Estimated by a model fitted to DFT

YSi(111) deposited on CsF(100); surrogate r²SCAN+rVV10 (remark: this method failed a lab check: work of separation); ideal work of separation 0.63 J m-2
Bi₂O₂Se(101) deposited on PbTi₃O₇(001); surrogate r²SCAN+rVV10; ideal work of separation 1.15 J m-2
P-3m1 Ag2F(01-11) on I41md NbP(103); surrogate r²SCAN+rVV10; ideal work of separation 1.45 J m-2
LaCuO₂(112̄0) deposited on SrS(100); surrogate r²SCAN+rVV10; ideal work of separation 0.6 J m-2